Surrogate-model predictions

Formula; Theory; Remark; Result
P-421c Pd4Se(001) deposited on P63/mmc Re(10-11); estimated r²SCAN+rVV10; -; work of separation (WoS) 5.11 J m-2
R-3c NdAlO3(10-14) deposited on R-3c LaAlO3(10-14); estimated r²SCAN+rVV10; -; work of separation (WoS) 3.68 J m-2
Pm-3n Mo3Ge(100) deposited on Fm-3m Ag(111); estimated r²SCAN+rVV10; -; work of separation (WoS) 2.49 J m-2
Sr(001) on VC(001) (rock salt structure); estimated r²SCAN+rVV10; this method has passed no lab check, and failed one on pairs that react; interfacial cleavage energy 1.5 J m-2
Pna21 ZnSiN2(010) deposited on Cmcm CsCuO(100); estimated r²SCAN+rVV10; -; work of separation (WoS) 0.91 J m-2
P63/mmc Tm(10-11) deposited on Pm-3m CsBr(100); estimated r²SCAN+rVV10; this method failed a lab check: work of separation; work of separation (WoS) 0.62 J m-2
Pnma HfSi(001) deposited on P6/mmm YGa2(11-20); estimated r²SCAN+rVV10; -; work of separation (WoS) 2.09 J m-2
I41/amd Zr9S2(001) deposited on Fd-3m ScNi2(100); estimated r²SCAN+rVV10; -; work of separation (WoS) 3.71 J m-2
P42/mnm MoO2(001) deposited on Fm-3m CaSe(100); estimated r²SCAN+rVV10; this method failed a lab check: work of separation; work of separation (WoS) 1 J m-2
Cmcm NiB(110) deposited on Cmcm TiSi2(021); estimated r²SCAN+rVV10; -; work of separation (WoS) 3.29 J m-2
P63/mmc PtSn(10-10) deposited on F-43m CuBr(100); estimated r²SCAN+rVV10; this method failed a lab check: work of separation; work of separation (WoS) 0.87 J m-2
I4/mmm Ca4As2O(001) on I41/amd HfSiO4(110); estimated r²SCAN+rVV10; -; work of separation (WoS) 0.6 J m-2
interface between Ta(110) and monazite-type LaPO4(010); estimated r²SCAN+rVV10; this method failed a lab check: a work of adhesion's change between two substrates; interfacial cleavage energy 0.93 J m-2
interface between Al(001) and orthorhombic perovskite-type LaGaO3(100); estimated r²SCAN+rVV10; this method failed a lab check: a work of adhesion's change between two substrates; interfacial cleavage energy 1.57 J m-2
C2/m Ni3Sn4(001) deposited on Pm-3m RuAl(110); estimated r²SCAN+rVV10; -; work of separation (WoS) 3.14 J m-2
P6/mmm ThNi2(0001) deposited on P63/mmc CrSb(0001); estimated r²SCAN+rVV10; -; work of separation (WoS) 4.42 J m-2
P4/mmm FePt(100) deposited on Fm-3m Co2MnGe(100); estimated r²SCAN+rVV10; -; work of separation (WoS) 5.18 J m-2
I4/m Nb5Se4(100) on I4/mmm MoSi2(101); estimated r²SCAN+rVV10; -; work of separation (WoS) 1.11 J m-2
P6/mmm YbSi2(11-20) deposited on Pm-3m LuPd(110); estimated r²SCAN+rVV10; -; work of separation (WoS) 2.01 J m-2
Pm-3m MgAg(111) deposited on Fd-3m Si(100); estimated r²SCAN+rVV10; this method failed a lab check: work of separation; work of separation (WoS) 1.98 J m-2
Pm-3n Cr3Si(100) deposited on F-43m AlSb(100); estimated r²SCAN+rVV10; this method failed a lab check: work of separation; work of separation (WoS) 2.82 J m-2
P-6m2 TaN(11-20) on Pm-3m YbHg(111); estimated r²SCAN+rVV10; -; work of separation (WoS) 2.39 J m-2
Pm-3m Ni3Si(100) deposited on P63/mmc Cd(0001); estimated r²SCAN+rVV10; -; work of separation (WoS) 2.72 J m-2
Fd-3m ZrMo2(110) deposited on Fd-3m Si(110); estimated r²SCAN+rVV10; this method failed a lab check: work of separation; work of separation (WoS) 4.53 J m-2